Properties predicted by machine learning for real and hypothetical materials (not simulated directly):

Task: estimate the ML-HSE06 result for BaMg4CuSbP3 (P21/c).
Answer: estimated VBM–CBM gap 0.77 eV

Task: estimate the ML-HSE06 result for KNaMg2As2 (P-3m1).
Answer: estimated VBM–CBM gap 1.68 eV